A fitted model's guesses (not calculations).

Sn₃GeO₅ in No. 4, native Ge interstitial, optimal growth conditions for forming the defect | ML-r2SCAN with HSE06 band edges (remark: further charges may be stable) | formation energy (EF = Eg/2) 2.76 eV
GdZn3As3 in I4/m, As vacancy, in the growth that favours it most | ML-r2SCAN+rVV10 with HSE06 band edges (remark: further charges may be stable) | formation energy (EF = Eg/2) 1.85 eV
Sc₂Ge₂Te₅ in No. 8, Ge vacancy, optimal growth conditions for forming the defect | ML-r2SCAN+rVV10 with HSE06 band edges (remark: further charges may be stable) | formation energy (EF = Eg/2) -0.44 eV
YCrO3 in Pnma, interstitial O, in the growth that favours it most | ML-r2SCAN with HSE06 band edges (remark: further charges may be stable) | formation energy (EF = Eg/2) 3.19 eV
InAlO₃ in No. 161, Na interstitial | an ML model of the study of a defect (r2SCAN, against HSE06's band edges) (remark: further charges may be stable) | defect formation energy at mid-gap under the most favorable growth conditions 2.83 eV
Er₂ZnS₄ in No. 62, P-on-S substitution | an ML model of the study of a defect (r2SCAN, against HSE06's band edges, with one trapped carrier's self-interaction removed) (remark: further charges may be stable) | defect formation energy at mid-gap under the most favorable growth conditions 1.25 eV
BeZnTe2 in P-4m2, Te vacancy, in the growth that favours it most | ML-r2SCAN+rVV10 with HSE06 band edges (remark: further charges may be stable) | formation energy (EF = Eg/2) 2.71 eV
huntite CaMg₃(CO₃)₄, Al-on-Mg substitution, optimal growth conditions for forming the defect | ML-r2SCAN with HSE06 band edges (remark: further charges may be stable) | formation energy (EF = Eg/2) 0.88 eV
Ca₃Zn₁₀Sn₂W₅O₃₀ in No. 15, Hf-on-Ca substitution, optimal growth conditions for forming the defect | ML-r2SCAN with HSE06 band edges (remark: further charges may be stable) | formation energy (EF = Eg/2) 1.56 eV
BaBi₂Al₄O₁₀ in No. 14, Ba vacancy, optimal growth conditions for forming the defect | ML-r2SCAN with HSE06 band edges (remark: further charges may be stable) | formation energy (EF = Eg/2) 2.32 eV
NH₄MgBr₃ in No. 173, N vacancy, optimal growth conditions for forming the defect | ML-r2SCAN with HSE06 band edges (remark: further charges may be stable) | formation energy (EF = Eg/2) 2.65 eV
Se in P3121, interstitial Se, in the growth that favours it most | ML-r2SCAN+rVV10 with HSE06 band edges (remark: further charges may be stable) | formation energy (EF = Eg/2) 1.32 eV
Ba₂Zr₇O₁₆ in No. 148, Al-on-Zr substitution, optimal growth conditions for forming the defect | ML-r2SCAN with HSE06 band edges (remark: further charges may be stable) | formation energy (EF = Eg/2) 0.87 eV
sodium selenide (Na₂Se) in No. 225, Cl-on-Se substitution, optimal growth conditions for forming the defect | ML-r2SCAN+rVV10 with HSE06 band edges (remark: further charges may be stable) | formation energy (EF = Eg/2) -0.59 eV
LiMgZnPS in P3m1, S vacancy, in the growth that favours it most | ML-r2SCAN with HSE06 band edges (remark: further charges may be stable) | formation energy (EF = Eg/2) 1.93 eV
zinc sulfide (ZnS) in No. 131, P-on-S substitution, optimal growth conditions for forming the defect | ML-r2SCAN with HSE06 band edges (remark: further charges may be stable) | formation energy (EF = Eg/2) 0.71 eV
Ca4As6O19 in P-1, interstitial Li, in the growth that favours it most | ML-r2SCAN with HSE06 band edges (remark: further charges may be stable) | formation energy (EF = Eg/2) 0.60 eV
Ba₂SrO₃ in No. 71, Cl-on-O substitution, optimal growth conditions for forming the defect | ML-r2SCAN with HSE06 band edges (remark: further charges may be stable) | formation energy (EF = Eg/2) -0.09 eV
yttrium niobate (YNbO₄) in No. 15, vanadium-on-Y substitution, optimal growth conditions for forming the defect | ML-r2SCAN with HSE06 band edges (remark: further charges may be stable) | formation energy (EF = Eg/2) 1.15 eV
MgAl₂SiN₄ in No. 121, Pd-on-Al substitution, optimal growth conditions for forming the defect | ML-r2SCAN with HSE06 band edges (remark: further charges may be stable) | formation energy (EF = Eg/2) 5.32 eV
LiAgGeO₂ in No. 45, H interstitial, optimal growth conditions for forming the defect | ML-r2SCAN with HSE06 band edges (remark: further charges may be stable) | formation energy (EF = Eg/2) 1.59 eV
TiGeO₄ in No. 65, Pt-on-Ti substitution | an ML model of the study of a defect (r2SCAN, against HSE06's band edges) (remark: further charges may be stable) | defect formation energy at mid-gap under the most favorable growth conditions 0.52 eV
CuZn₂GaTe₄ in No. 7, H interstitial | an ML model of the study of a defect (r2SCAN, against HSE06's band edges) (remark: further charges may be stable) | defect formation energy at mid-gap under the most favorable growth conditions 1.92 eV
Ca₃ZnS₄ in No. 215, Nd-on-Ca substitution, optimal growth conditions for forming the defect | ML-r2SCAN+rVV10 with HSE06 band edges (remark: further charges may be stable) | formation energy (EF = Eg/2) 0.00 eV
ordered CdSn₀.₅Si₀.₅P₂ in No. 82, Sb-on-Sn substitution, optimal growth conditions for forming the defect | ML-r2SCAN with HSE06 band edges (remark: further charges may be stable) | formation energy (EF = Eg/2) 1.00 eV
LuBiO₃ in No. 15, Pb-on-Bi substitution, optimal growth conditions for forming the defect | ML-r2SCAN with HSE06 band edges (remark: further charges may be stable) | formation energy (EF = Eg/2) 0.12 eV
Be₇NbSi₄O₁₇F in No. 7, F vacancy, optimal growth conditions for forming the defect | ML-r2SCAN with HSE06 band edges (remark: further charges may be stable) | formation energy (EF = Eg/2) 0.52 eV
ordered Mg₀.₂₅Cd₀.₇₅Te in No. 215, I-on-Te substitution | an ML model of the study of a defect (r2SCAN+rVV10, against HSE06's band edges) (remark: further charges may be stable) | defect formation energy at mid-gap under the most favorable growth conditions 0.21 eV
ZrF4 in P21/c, Al on Zr's site, in the growth that favours it most | ML-r2SCAN with HSE06 band edges (remark: further charges may be stable) | formation energy (EF = Eg/2) 1.40 eV
ZnCo₃Te₄ in No. 215, H interstitial, optimal growth conditions for forming the defect | ML-r2SCAN+rVV10 with HSE06 band edges (remark: further charges may be stable) | formation energy (EF = Eg/2) 1.61 eV
barium germanate (BaGeO₃) in No. 19, P-on-Ge substitution, optimal growth conditions for forming the defect | ML-r2SCAN with HSE06 band edges (remark: further charges may be stable) | formation energy (EF = Eg/2) -0.34 eV